Neural-network predictions for known or invented materials

[ML-r2SCAN+rVV10] TlAuZrCl6 [P-31c]: electron effective mass m* = 3.5 mₑ
[ML-DFT-r2SCAN] ZnBaSb2O5 [Pbcm, orthorhombic]: electron effective mass m* = 0.88 mₑ
[ML-DFT-r2SCAN] ClSbF6 [Fm-3m, cubic]: electron effective mass m* = 1.34 mₑ
[ML-r2SCAN+U] KCoNbO4·H2O [Pc, monoclinic] (remark: without LO-TO splitting): highest optical phonon frequency at Γ = 3702 cm^-1
[ML-r2SCAN+rVV10] CsSbF5 [P1, triclinic], (001) facet: surface energy γ = 0.19 J/m²
[an ML model of a learned potential] amorphous Se56Al30Mg14 oxynitride with 30% N: specific mass = 3.70 g/cm³
[ML-DFT-r2SCAN] Er3Si5/α-Ga2O3(11-20) stack: γ_int = -4.61 J/m²
[ML-r2SCAN+rVV10] Sc2OSe2 [Immm, orthorhombic], T = 300 K: lattice thermal conductivity κ_pure of isotopically pure material = 9.3 W/m·K